{"formula": "RbBiGeO4", "sg": "P21/m", "xc": "ML-DFT (r2SCAN)", "estimated smallest valence-to-conduction band separation at the same k-point [eV]": 3.87}
{"formula": "AgMg2GaSe4", "sg": "I-42m", "xc": "ML-r2SCAN+rVV10", "estimated smallest valence-to-conduction band separation at the same k-point [eV]": 2.00}
{"formula": "C13H12F3IN2", "sg": "P-1", "xc": "ML-r2SCAN+rVV10", "estimated smallest valence-to-conduction band separation at the same k-point [eV]": 3.46}
{"formula": "WBS3", "sg": "P21/m", "xc": "ML-hybrid DFT (HSE06)", "estimated smallest valence-to-conduction band separation at the same k-point [eV]": 1.12}
{"formula": "La3Al2Ga3Te4O8", "sg": "P213", "xc": "ML-GW (G0W0 from r2SCAN)", "estimated smallest valence-to-conduction band separation at the same k-point [eV]": 3.44}
{"formula": "Zr3Sc3RuO12", "sg": "Pmn21", "xc": "ML-hybrid DFT (HSE06)", "estimated smallest valence-to-conduction band separation at the same k-point [eV]": 2.30}
{"formula": "Ce2S2Se", "sg": "P-3m1", "xc": "ML-DFT (r2SCAN)", "estimated smallest valence-to-conduction band separation at the same k-point [eV]": 0.49}
{"formula": "CaScFeO4", "sg": "P2/m", "xc": "ML-hybrid DFT (HSE06)", "estimated smallest valence-to-conduction band separation at the same k-point [eV]": 3.59}